Source of all values: a machine-learned model estimating the named method's output, not calculations or measurements. Some random noise has been added.

Property: segregation energy per atom (most stable interface position minus a position inside the semiconductor); system: the YSi/Ge(110) interface with the Cu_i defect (remark: an idealized interface); estimated DFT-r2SCAN value: about -1.8 eV.
Going by estimated DFT-HSE06, the binding energy (positive if they attract) (between neutral defects) for B on Ge's site next to Nb on Ge's site in diamond-cubic Ge (Fd-3m) should be about 1.3 eV.
Modelling Hf at an interstitial site complexed with a native O interstitial (Hf_i–O_i) in zircon (ZrSiO4) with estimated DFT-HSE06, one finds that the association energy (positive means attraction) for neutral pair from neutral constituents is 6.2 eV.
For the binding energy (positive if they attract) (between neutral defects) of the In<sub>Y</sub>-Al<sub>i</sub> associate in cubic yttrium(III) oxide (No. 206), estimated DFT-HSE06 yields 1.5 eV.
As for interstitial Ru at an interface site in the a-Zr0.9Y0.1O1.95/Si(100) stack (remark: an idealized interface; a learned potential made the glass), the segregation energy (best interface site versus semiconductor bulk, negative values favour pile-up) with estimated DFT-r2SCAN comes out at about 0.0 eV.
Density functional theory with estimated DFT-HSE06 puts the binding energy for neutral pair from neutral constituents (positive = bound) for a La–Li defect pair (La_Si–Li_i) in diamond cubic Si at 2.4 eV.
Within the estimated DFT-HSE06 approximation, the complex binding energy (neutral defects, positive if bound) for the As<sub>N</sub>-Cl<sub>N</sub> associate in wurtzite GaN (P6<sub>3</sub>mc, No. 186) takes the value about 0.8 eV.
In the estimated r2SCAN+rVV10 description of B-type pentoxide-structured Ta2O5(111) coated with In(101), with an amount of Cl equivalent to 1.40 ML at the boundary (remark: this method failed a lab check: a work of adhesion's change between two substrates), the relaxed work of separation is 0.1 J/m2.
The E_bind (neutral defects, > 0 is attractive) obtained with estimated DFT-HSE06 for substitutional Ga on the Ge site neighboring a Zr interstitial in zinc-blende SiGe (F-43m, #216, atomically ordered alloy) is about 1.14 eV.
